Learned estimates of DFT results for real and hypothetical materials

According to an ML model of the study of adsorption in HSE06 (starting from r²SCAN+rVV10's structures), a (0001)-oriented hexagonal Ta2ScB6 surface (space group P6/mmm, No. 191) has an E_ads(H) from HSE06 of -1.3 eV.
According to ML-RPBE, a (10-13)-oriented trigonal SiSn3Pd20 surface (space group P-3m1, No. 164) has an E_ads(O) from RPBE of 0.7 eV.
According to ML-DFT-r2SCAN, a (100)-oriented anti-Th3P4-type Pr4As3 surface has a r²SCAN adsorption energy of Cl of -3.4 eV.
According to ML-RPBE, a (0001)-oriented trigonal Cu3SrBa surface (space group P3m1, No. 156) has an E_ads(N) from RPBE of -0.1 eV.